{"compound": "CsAuBr₂Cl", "space_group": "P-1", "system": "for T = 300 K", "method": "ML-r²SCAN+rVV10", "percentage of the inverse lifetime of heat-carrying phonons due to four-phonon collisions": 24}
{"compound": "Ge₂AsSe₃", "space_group": "Pca2₁", "system": "for T = 300 K", "method": "ML-r²SCAN+rVV10", "percentage of the inverse lifetime of heat-carrying phonons due to four-phonon collisions": 12}
{"compound": "Li₆TaVS₈", "space_group": "P-4m2", "system": "for T = 300 K", "method": "ML-r²SCAN+rVV10", "percentage of the inverse lifetime of heat-carrying phonons due to four-phonon collisions": 23}
{"compound": "Cs2HfSe3", "space_group": "Cmcm", "system": "at 300 K", "method": "ML-r²SCAN+rVV10", "percentage of the inverse lifetime of heat-carrying phonons due to four-phonon collisions": 24}
{"compound": "ordered Mg₀.₅Zn₀.₅O", "space_group": "Pnma", "system": "for T = 300 K", "method": "ML-r2SCAN meta-GGA", "percentage of the inverse lifetime of heat-carrying phonons due to four-phonon collisions": 9}
{"compound": "K₂LaYO₄", "space_group": "P-1", "system": "for T = 300 K", "method": "ML-r²SCAN+U", "percentage of the inverse lifetime of heat-carrying phonons due to four-phonon collisions": 9}
{"compound": "Mn₇V₄Ni₂TeO₂₂", "space_group": "P2₁/c", "system": "for T = 300 K", "method": "ML-r²SCAN+U", "percentage of the inverse lifetime of heat-carrying phonons due to four-phonon collisions": 6}
{"compound": "GaTe", "space_group": "R3m", "system": "at 300 K", "method": "ML-r²SCAN+rVV10", "percentage of the inverse lifetime of heat-carrying phonons due to four-phonon collisions": 11}
{"compound": "ordered Ba₀.₅Sr₀.₅Cr₂RuO₆", "space_group": "Pnma", "system": "for T = 300 K", "method": "ML-r²SCAN+U", "percentage of the inverse lifetime of heat-carrying phonons due to four-phonon collisions": 4.5}
{"compound": "Nd3MnBS7", "space_group": "P63", "system": "at 300 K", "method": "ML-r2SCAN meta-GGA", "percentage of the inverse lifetime of heat-carrying phonons due to four-phonon collisions": 4.3}
{"compound": "RbMgBr₃", "space_group": "P6₃/mmc", "system": "for T = 300 K", "method": "ML-r²SCAN+rVV10", "percentage of the inverse lifetime of heat-carrying phonons due to four-phonon collisions": 26}
{"compound": "BePo", "space_group": "Pna21", "system": "at 300 K", "method": "ML-r2SCAN meta-GGA", "percentage of the inverse lifetime of heat-carrying phonons due to four-phonon collisions": 12}
{"compound": "SrRuGaO6", "space_group": "P312", "system": "at 300 K", "method": "ML-r²SCAN+U", "percentage of the inverse lifetime of heat-carrying phonons due to four-phonon collisions": 7}
{"compound": "Ca₇CdZn₈O₁₆", "space_group": "Cm", "system": "for T = 300 K", "method": "ML-r2SCAN meta-GGA", "percentage of the inverse lifetime of heat-carrying phonons due to four-phonon collisions": 10}
{"compound": "Ag₆NbVS₈", "space_group": "P-4m2", "system": "for T = 300 K", "method": "ML-r²SCAN+rVV10", "percentage of the inverse lifetime of heat-carrying phonons due to four-phonon collisions": 41}
{"compound": "Na₇Mg₃Cd₇Sb₉", "space_group": "Pmm2", "system": "for T = 300 K", "method": "ML-r²SCAN+rVV10", "percentage of the inverse lifetime of heat-carrying phonons due to four-phonon collisions": 18}
{"compound": "MgHfOsAl", "space_group": "Cc", "system": "for T = 300 K", "method": "ML-r2SCAN meta-GGA", "percentage of the inverse lifetime of heat-carrying phonons due to four-phonon collisions": 3.5}
{"compound": "Na5TaWSe8", "space_group": "P31m", "system": "at 300 K", "method": "ML-r²SCAN+rVV10", "percentage of the inverse lifetime of heat-carrying phonons due to four-phonon collisions": 17}
{"compound": "SrNiCr₂O₈", "space_group": "R-3", "system": "for T = 300 K", "method": "ML-r²SCAN+U", "percentage of the inverse lifetime of heat-carrying phonons due to four-phonon collisions": 17}
{"compound": "ZnSbAsO6", "space_group": "P42nm", "system": "at 300 K", "method": "ML-r²SCAN+U", "percentage of the inverse lifetime of heat-carrying phonons due to four-phonon collisions": 4.4}
{"compound": "NiF₂", "space_group": "Fm-3m", "system": "for T = 300 K", "method": "ML-r2SCAN meta-GGA", "percentage of the inverse lifetime of heat-carrying phonons due to four-phonon collisions": 8}
{"compound": "Na₄Be₃(PO₄)₃Br", "space_group": "P-43n", "system": "for T = 300 K", "method": "ML-r2SCAN meta-GGA", "percentage of the inverse lifetime of heat-carrying phonons due to four-phonon collisions": 14}
{"compound": "Ba2KScO4", "space_group": "P4/mmm", "system": "at 300 K", "method": "ML-r2SCAN meta-GGA", "percentage of the inverse lifetime of heat-carrying phonons due to four-phonon collisions": 16}
{"compound": "SrLa₂Ti₂Ga₄Ag₂S₁₅", "space_group": "Fdd2", "system": "for T = 300 K", "method": "ML-r2SCAN meta-GGA", "percentage of the inverse lifetime of heat-carrying phonons due to four-phonon collisions": 17}